Machine-learning estimates, not calculations

* film of Sn(100) on Sr-terminated cubic perovskite-structured SrMoO3(001): estimated r2SCAN+rVV10 (remark: this method has passed no lab check, and failed one on pairs that react) interfacial work of separation 1 J/m2
* ScB2(11-20)/OsAl2(101) interface: estimated r2SCAN+rVV10 (remark: this method failed a lab check: work of separation) interfacial work of separation 3.6 J/m2
* TaO2(100)/Sr3P4(010) interface: estimated r2SCAN+rVV10 (remark: this method failed a lab check: work of separation) interfacial work of separation 1.1 J/m2
* Ta(110)/TeO3(01-12) interface: estimated r2SCAN+rVV10 (remark: this method failed a lab check: work of separation) interfacial work of separation 8.5 J/m2
* cubic GeTe(100)/SiO2(100) [P41212] interface: estimated r2SCAN+rVV10 interfacial work of separation 1.5 J/m2
* Ti(0001)/CaAl4O7(100) interface: estimated r2SCAN+rVV10 (remark: this method failed a lab check: work of separation) interfacial work of separation 1.9 J/m2
* Zr2InN(0001)/TaIrTe4(001) interface: estimated r2SCAN+rVV10 interfacial work of separation 1.6 J/m2
* HfSi2(001)/NiAl(110) interface: estimated r2SCAN+rVV10 interfacial work of separation 2.8 J/m2
* Mo3Ge(100)/Ge2As2Te5(0001) interface: estimated r2SCAN+rVV10 (remark: this method failed a lab check: work of separation) interfacial work of separation 2.4 J/m2
* Pd(100)/Zr3Te(110) interface: estimated r2SCAN+rVV10 interfacial work of separation 5.2 J/m2
* CuS(0001)/K2PtCl6(111) interface: estimated r2SCAN+rVV10 (remark: this method failed a lab check: work of separation) interfacial work of separation 0.6 J/m2
* Pt(110)/ZrNi3(10-10) interface: estimated r2SCAN+rVV10 interfacial work of separation 5 J/m2